Q: What does ML-r²SCAN+rVV10 with HSE06 band edges give for B on Be's site in MgZnBeS3 in P-3 (in the growth that favours it most) (remark: further charges may be stable)?
A: The formation energy with Fermi level in mid gap is 1.0 eV.

Q: What does ML-r²SCAN+rVV10 with HSE06 band edges give for a Ba antisite on the Tl site (BaTl) in TlBaF<sub>5</sub> in Pmn2<sub>1</sub>, orthorhombic (in the growth that favours it most) (remark: further charges may be stable)?
A: The formation energy with Fermi level in mid gap is 1.9 eV.

Q: What does ML-r²SCAN+rVV10 with HSE06 band edges give for a Se antisite on the As site (SeAs) in AsInSe<sub>3</sub> in R3m, rhombohedral (in the growth that favours it most) (remark: further charges may be stable)?
A: The formation energy with Fermi level in mid gap is 0.5 eV.

Q: What does an ML model of the study of a defect (r²SCAN, against HSE06's band edges) give for interstitial Se in MgAl2GeN4 in I-42m (remark: further charges may be stable)?
A: The defect's formation energy in mid-gap, under the growth that favours it is 8.0 eV.

Task: estimate the ML-r²SCAN+rVV10 with HSE06 band edges result for an O-for-F substitution (OF) in MoC<sub>6</sub>F<sub>5</sub> in Cmcm, orthorhombic (in the growth that favours it most) (remark: further charges may be stable).
Answer: formation energy with Fermi level in mid gap 0.8 eV

Task: estimate the ML-r²SCAN with HSE06 band edges result for Y vacancy in LiYScCuS4 in P21/c (in the growth that favours it most) (remark: further charges may be stable).
Answer: formation energy with Fermi level in mid gap 1.3 eV

Q: What does ML-r²SCAN+rVV10 with HSE06 band edges give for a Pd-for-Al substitution (PdAl) in AlPS<sub>4</sub> in P-42c, tetragonal (in the growth that favours it most) (remark: further charges may be stable)?
A: The formation energy with Fermi level in mid gap is 1.3 eV.

Task: estimate the ML model of the study of a defect (r²SCAN, against HSE06's band edges) result for a Si-for-Al substitution (SiAl) in huntite-type ErAl<sub>3</sub>(BO<sub>3</sub>)<sub>4</sub> (remark: further charges may be stable).
Answer: defect's formation energy in mid-gap, under the growth that favours it 0.6 eV